Wherever a method is named below, the value is a machine-learned estimate of what it would give, not a calculation or measurement. Some random noise has been added.

System: an interstitial N atom and the Pt_Si substitutional defect side by side in silicon; functional: ML-estimated HSE06; binding energy (energy released when two neutral defects form a neutral pair): 1.39 eV.
The short answer is that the ML-estimated r2SCAN energy of segregation (dopant at the optimal interface site minus dopant in the semiconductor) for the C_i defect located at the Si(111)/Zr2Si boundary (remark: an idealized interface) is -3.00 eV.
The entry for Ru occupying one Ge site and N on the Ge sublattice side by side in SiGe (remark: all defects neutral) records the ML-estimated HSE06 defect-pair binding energy as 1.3 eV.
Modelling a vacancy decorated with one Bi and one Mg on adjacent substitutional sites in Ge (Fd-3m) with ML-estimated HSE06, one finds that the total binding energy (energy released on assembling the neutral cluster from isolated neutral defects) is 3.5 eV.
Our ML-estimated HSE06 estimate of the pairwise binding energy for a complex of Be substituting for Ga and F at an interstitial site at nearest-neighbour separation in wurtzite GaN (remark: all defects neutral) is 0.9 eV.
Checked the ML-estimated r2SCAN film-substrate work of separation (including relaxation, with the impurity remaining on the surface where it is more stable) for Al3Sc(111) on rutile-type MgF2(110) with Mn at a dose of 9.3e14 cm^-2 between them (remark: not checked against measurements) and got 0.6 J/m2.
The short answer is that the ML-estimated HSE06 pairing energy (isolated neutral defects minus neutral pair, positive if bound) for the nearest-neighbour pair of substitutional Zr on the C site and Ru substituting for C in diamond is about 0.36 eV.
Turning to Be occupying one Si site at the Si(111) face beneath a layer of ScPt (remark: an idealized interface), the ML-estimated r2SCAN interface segregation energy (referenced to the dopant inside the semiconductor, negative if the best interface site attracts it) amounts to about -1.5 eV.
For the nearest-neighbour pair of interstitial Al and Zr substituting for Si in silicon, the pair stabilization energy (energy saved by combining two neutral defects into a neutral complex) at the ML-estimated HSE06 level of theory is 1.3 eV.
Note that the ML-estimated HSE06 defect-defect binding energy for a single Nb atom replacing Al next to a vacant O site in Al2O3 (R-3c) (remark: all defects neutral) is about 2.07 eV.
If you need the separation energy per unit area (after relaxation, impurity kept on the side that minimizes the energy) for Pb(111) in contact with rhombohedral trifluoride-type AlF3(01-12) across an interface containing an amount of B equivalent to 0.89 ML (remark: this method failed a lab check: a work of adhesion's change between two substrates), ML-estimated r2SCAN+rVV10 gives about 0.26 J/m2.
ML-estimated HSE06 puts the trap binding energy (last interstitial only, all species neutral, positive if trapped) for Si (Fd-3m) containing interstitial Cu attached to a vacant site bordered by four Al in substitutional positions at 1.7 eV.
If you need the interfacial work of separation for the Cu(001)/C-ended tungsten carbide-type WC(0001) interface with 7.8e14 H atoms per square centimetre (remark: not checked against measurements), ML-estimated r2SCAN gives about 1.9 J/m2.
In ML-estimated HSE06, the neutral-pair binding energy associated with the nearest-neighbour pair of the Zr interstitial and a single Se atom replacing O in θ-Al2O3 is -1.1 eV.
Estimated interface segregation energy (referenced to the dopant inside the semiconductor, negative if the best interface site attracts it) for the As_Si substitutional defect at the SiGe3(001) face beneath a layer of amorphous SiO2 (remark: an idealized interface; a learned potential made the glass) (ML-estimated r2SCAN): -0.3 eV.
Result for SiO2(0001) (quartz structure) coated with Co(0001), with S at a dose of 1.1e15 cm^-2 at the boundary (remark: this method failed a lab check: a work of adhesion's change between two substrates), ML-estimated r2SCAN+rVV10 level, work of separation (relaxed, with the impurity staying on whichever surface gives the lower energy): about 0.3 J/m2.
As for Ca(001) in contact with WC-ended W2C(110) (ζ-Fe2N structure) across an interface containing S at an areal density of 3.3 nm^-2 (remark: not checked against measurements), the interfacial work of separation (both surfaces relaxed, impurity retained by the one that binds it more strongly) with ML-estimated r2SCAN comes out at 2.1 J/m².
